| crystal | symmetry | case | functional | remark | result |
|---|---|---|---|---|---|
| Dy4Sc6Si2Ge3Ir2C3 | Pm | - | ML-r²SCAN+rVV10 | - | shear modulus 64 GPa |
| Fm-3m CdF2(110) on I41/amd BaCu2O2(001) | - | - | ML-r²SCAN+rVV10 | this method failed a lab check | work of separation 1.3 J/m² |
| Tm9Cr2Re4 | P4/mmm | - | ML-r2SCAN meta-GGA | 4f levels left out | predicted band gap 0.0 eV |
| NpTl2F2H4 | C2/m | - | ML-r²SCAN+rVV10 | - | mean electron effective mass 1.3 m_e |
| sodium gadolinium tungstate (NaGdW2O8) | Cc | - | ML-HSE06 hybrid DFT | - | electronic permittivity 3.9 |
| Bi in Pd at 400 K | - | - | ML-r2SCAN meta-GGA | - | free energy of segregation to grain boundaries -0.5 eV |
| ScAl3 on Ga2AsP(001) | - | - | ML-r²SCAN with HSE06 band edges | this method failed a lab check | electron barrier 0.8 eV |
| LaMg8Zn2Rh7 | Imm2 | - | ML-r2SCAN meta-GGA | - | formation energy -0.5 eV/atom |
| Bi7Zn6Sr5As2 | P422 | - | ML-r²SCAN+rVV10 | - | shear modulus 23 GPa |
| CdLiFrTe2(110) surface | I-4m2 | from the bulk band edges | ML-r²SCAN+rVV10 | - | ionization energy 4.7 eV |
| MgCo2B2 | I4/mmm | - | ML-r²SCAN, from the Fermi surface | - | mean plasma frequency 2.8 eV |
| NbAu2 on a beryllium telluride (001) substrate | - | - | ML-r²SCAN with HSE06 band edges | this method failed a lab check | electron barrier 1.9 eV |
| Cs2Pb(SeO4)2 | R-3m | (10-11) surface, from the bulk band edges | ML-r2SCAN meta-GGA | - | ionization energy 5.7 eV |
| nickel monoaluminide (110)/lanthanum scandate (100) interface | - | - | ML-r²SCAN+rVV10 with HSE06 band edges | - | electron barrier 2.2 eV |
| Hg2C2O3I4 | P21/c | - | ML-HSE06 hybrid DFT | - | predicted band gap 2.7 eV |
| ZnCo2Sb8Ru | Pmm2 | - | ML-r2SCAN meta-GGA | - | plasma frequency 2.0 eV |
| glassy Ge17S23Se53Te7 | - | - | ML-r2SCAN meta-GGA | a learned potential made the glass | static dielectric constant 8 |
| melt-quenched amorphous Ti0.86Ge0.14O2 | - | - | ML-r2SCAN meta-GGA | a learned potential made the glass | static dielectric constant 25 |
| BiAuPd3 | P21/m | - | ML-r2SCAN meta-GGA | - | phonon-limited resistivity at 300 K 18 μΩ cm |
| melt-quenched amorphous Si0.71La0.18Mg0.11O1.8 | - | - | ML-HSE06 hybrid DFT | a learned potential made the glass | predicted gap with tail states 5.7 eV |
| Cd4SrO5 | Cmcm | - | ML-r2SCAN meta-GGA | - | static dielectric constant 21 |
| Si5Sb8As12Se40 | P1 | - | ML-r2SCAN meta-GGA | - | formation energy -0.2 eV/atom |
| R-3m RbLaO2(0001) on Fm-3m Rb2PtCl6(111), fit 3 | - | - | ML-r²SCAN+rVV10 | this method failed a lab check | work of separation 0.4 J/m² |
| Mg0.3125Zn0.6875O/Mg0.375Cd0.25Zn0.375O on ZnO(0001) | - | - | ML-HSE06+SOC | this method failed a lab check | electron barrier from the first layer into the second -0.5 eV |
| zirconia(001) (P42/nmc) with a tin(101) (I41/amd) overlayer | - | - | ML-r²SCAN+rVV10 with HSE06 band edges | this method failed a lab check | electron barrier 1.1 eV |
| H21C27N2O7 | P21 | - | ML-r²SCAN+rVV10 | - | mean electron effective mass 13 m_e |
| I-4 ZnIn2Se4(100) on R-3c LaAlO3(11-20) | - | - | ML-r²SCAN+rVV10 | this method failed a lab check | work of separation 0.5 J/m² |
| C12H12CoN10O2 | P21/c | - | ML-r²SCAN+rVV10 | without LO-TO splitting | highest zone-center phonon frequency 3387 cm-1 |
| Np2BaK2S7 | I4/mmm | Nd substituting for K | ML-r²SCAN+rVV10 with HSE06 band edges | further charges may be stable; 4f levels left out | transition level above valence band (0/-1) 1.6 eV |
| a-Zr0.6Ti0.4O1.22N0.52 gate dielectric on gallium nitride | - | - | ML-r²SCAN with hybrid band edges | a learned potential made the glass; this method failed a lab check | electron barrier 0.3 eV |
| Ba3SrCu4Ge4 | P42/mmc | - | ML-HSE06 hybrid DFT | - | predicted band gap 0.0 eV |
| amorphous 43.9Al2O3-50.4SiO2-5.8TiO2 (mol%) | - | - | ML-HSE06 hybrid DFT | a learned potential made the glass | predicted gap with tail states 4.7 eV |